Machine-learning estimates, not calculations

| Crystal | Theory | Remark | Interfacial work of separation [J/m^2] |
|---|---|---|---|
| film of Nb3Ge(100) [Pm-3n] on Nb2B3(010) [Cmcm] | surrogate r²SCAN+rVV10 | - | 4.3 |
| film of FeAl6(111) [Cmcm] on V3Sb(100) [Pm-3n] | surrogate r²SCAN+rVV10 | - | 3.62 |
| film of NiS(11-20) [R3m] on XeF2(101) [I4/mmm] | surrogate r²SCAN+rVV10 | this method failed a lab check: work of separation | 0.3 |
| AgMg(110) on YVO4(100) (zircon structure) | surrogate r²SCAN+rVV10 | this method failed a lab check: a work of adhesion's change between two substrates | 0.74 |
| I4/mcm V5Si3(110) on Fd-3m YIr2(110) | surrogate r²SCAN+rVV10 | - | 4.85 |
| film of TlInS2(0001) [P63/mmc] on Li2Te(111) [Fm-3m] | surrogate r²SCAN+rVV10 | - | 0.22 |
| interface between Ce(111) and SnO2(110) | surrogate r²SCAN+rVV10 | this method failed a lab check: a work of adhesion's change between two substrates | 3.18 |
| film of ScNi2(100) [Fd-3m] on Cu6Sn5(100) [C2/c] | surrogate r²SCAN+rVV10 | - | 2.95 |
| film of NaYS2(0001) [R-3m] on PbTi3O7(101) [P21/m] | surrogate r²SCAN+rVV10 | - | 0.69 |
| film of MoP(10-10) [P-6m2] on K2PtS2(001) [Immm] | surrogate r²SCAN+rVV10 | this method failed a lab check: work of separation | 0.54 |
| film of Ca2Ta2O7(110) [Fd-3m] on SrSb2O6(10-11) [P-31m] | surrogate r²SCAN+rVV10 | - | 0.91 |
| film of LaRh(010) [Cmcm] on ThTe(110) [Pm-3m] | surrogate r²SCAN+rVV10 | - | 1.41 |